# Estimates from a network trained on simulations for known or invented materials (not calculations)

With ML-r2SCAN with HSE06's shift, we obtain for melt-quenched amorphous Te23.2Si6.5La4.4O65.9 (remark: a learned potential made the glass; this method failed a lab check) a predicted Tauc optical gap of 3.8 eV. With an ML model of a learned potential, we obtain for melt-quenched amorphous Si20.7Ta8.7Sc2.9O67.6 a dens. of 3.6 g/cm3. Calculations on Ti(0001) on YOF(0001) (rhombohedral oxyfluoride structure) with ML-r2SCAN+rVV10 with HSE06 band edges yield an electron barrier height of 1.9 eV. With ML-r2SCAN+rVV10, we obtain for Zn3CdBBr2N3 (P2/m) (temperature: 300) a mean κ_lat at room temperature with no phonon–isotope scattering (r2SCAN phonon BTE) of 1.7 W/(m K). Calculations on the junction between CdSSe (Se content 62.5%) and AlAsSb (Sb content 75%) grown on InAs(001) with ML-HSE06 + SOC (remark: this method failed a lab check) yield an Ec(AlAs0.25Sb0.75) - Ec(CdS0.375Se0.625) of 1.1 eV. With ML-r2SCAN, we obtain for the (105) surface of V2RuLi2 (I4/mmm) a surface energy γ of 1.3 J/m2. With an ML model of a dielectric-dependent hybrid + SOC, we obtain for SrHfO3/CaHf0.25Sn0.75O3 on Ba0.5Pb0.5TiO3(001) (remark: this method failed a lab check) an Ec(CaHf0.25Sn0.75O3) - Ec(SrHfO3) of -1.0 eV. Calculations on Cu4SnSb (F-43m, No. 216) with ML-r2SCAN yield a B0 of 109 GPa. With ML-vdW-DF-cx, we obtain for a ThS3(20-1) slab (P21/m, No. 11) a VBM depth below vacuum of 6.3 eV. Calculations on the H_i defect in Sc4C3 (I-43d, No. 220) with ML-HSE06 (remark: further charges may be stable) yield a (+/0) level relative to the valence band maximum of 0.9 eV. Calculations on a TiNi/α-Ga2O3 (0001) Schottky contact with ML-r2SCAN yield an interfacial energy γ of -3.9 J/m2. Calculations on MgAl2SiP4 (I-4, No. 82) with ML-r2SCANh yield a heat of formation of -0.6 eV per atom. Calculations on LiTaMoO6 (P-421m) with ML-r2SCAN yield a B0 of 109 GPa. With ML-r2SCAN, we obtain for a KNb3O6(SeO3)2(010) slab (Pbcm, No. 57) (from the bulk band edges) a VBM depth below vacuum of 5.9 eV. Calculations on a Zr6Pt6OsIn(11-20) slab (R-3, No. 148) with ML-r2SCAN yield a vacuum work function of 3.9 eV. Calculations on an YPd7As2(116) slab (I4/mmm, No. 139) with ML-r2SCAN yield a surface energy γ of 1.2 J/m2. Calculations on BaTa2MnAs12Rh4 (P21, No. 4) with ML-r2SCAN yield a B0 of 118 GPa. Calculations on tetragonal KAgO (110) grown on tetragonal CsN3 (101) with ML-r2SCAN+rVV10 (remark: this method failed a lab check) yield a separation work of 0.3 J/m2. With ML-r2SCAN+rVV10, we obtain for Bi (0001)/TaN-terminated Ta2N (−12−11) (remark: this method failed a lab check) an ideal work of separation (W_sep) of 1.5 J/m2. Calculations on Co4Ga3As (R3) with ML-r2SCAN yield a B0 of 165 GPa. Calculations on a neutral O vacancy in MnRe2O8 (C2/m) (O-rich) with ML-r2SCAN yield a formation enthalpy of 4.0 eV. Calculations on Tl2ReS5 (P321, No. 150) with ML-r2SCAN yield a heat of formation of -0.4 eV per atom. With ML-PBEsol, we obtain for SrV7Nb8C16 (P-1) a predicted E_gap of 0.0 eV. Calculations on Ga2TiO2 (C2221) with ML-r2SCAN yield a G-modulus of 42 GPa. With ML-HSE06 + SOC, we obtain for In0.5625Ga0.4375As/AlAs0.9375Sb0.0625 on In0.75Al0.25Sb(001) (remark: this method failed a lab check) an Ec(AlAs0.9375Sb0.0625) - Ec(In0.5625Ga0.4375As) of 0.7 eV. Calculations on ordered Cd0.5Zn0.5S2C2N2 (I-4, No. 82) with ML-r2SCAN yield an electron effective mass of 2.6 m₀. Calculations on Sr4SnO6 (R-3c, No. 167) with ML-r2SCAN yield a heat of formation of -2.7 eV per atom. Calculations on La3PtN (I4mm, No. 107) with ML-r2SCAN yield a plasma energy ħω_p of 2.9 eV. With ML-r2SCAN+rVV10, we obtain for A15 Cr3Si (111) grown on α-V3S (110) (remark: this method failed a lab check) a separation work of 4.3 J/m2. Calculations on a LaTh7C7(301) slab (I4/mmm, No. 139) with ML-r2SCAN yield a vacuum work function of 2.4 eV. With ML-r2SCAN+rVV10 with HSE06 band edges, we obtain for I4/mmm Pt2Si(101) on P4mm PbTiO3(100) (remark: this method failed a lab check) an electron barrier height of 1.0 eV. Calculations on a Mg4Ir7As6(111) slab (Im-3m, No. 229) with ML-RPBE yield a RPBE adsorption energy of OH of -0.2 eV.